{"compound": "NaAgAl2Se4", "space_group": "Pmm2", "method": "ML-r²SCAN", "heat of formation [eV per atom]": -0.93}
{"compound": "SeS2", "space_group": "I41/amd", "method": "ML-r2SCAN+U", "heat of formation [eV per atom]": 0.14}
{"compound": "LiNb3O5F6", "space_group": "C2/c", "method": "ML-r2SCANh", "heat of formation [eV per atom]": -3.17}
{"compound": "Sc3Ni11Si4", "space_group": "P63/mmc", "method": "ML-r²SCAN", "heat of formation [eV per atom]": -0.64}
{"compound": "Na3La3SnS8", "space_group": "R-3m", "method": "ML-r2SCAN+rVV10", "heat of formation [eV per atom]": -1.78}
{"compound": "La5Mg10B3Te2Pt10", "space_group": "P4/mmm", "method": "ML-r²SCAN", "heat of formation [eV per atom]": -0.91}
{"compound": "Y4Pt5Mg", "space_group": "C2/m", "method": "ML-r²SCAN", "heat of formation [eV per atom]": -1.18}
{"compound": "Cu2RhSn", "space_group": "P4/mmm", "method": "ML-r²SCAN", "heat of formation [eV per atom]": -0.15}